Surrogate-model predictions

Within surrogate r2SCAN+rVV10, a Ce(001)/B-terminated rhenium diboride-type ReB₂(0001) stack (remark: this method has passed no lab check, and failed one on pairs that react) is found to have an interface separation energy of 3.8 J m-2.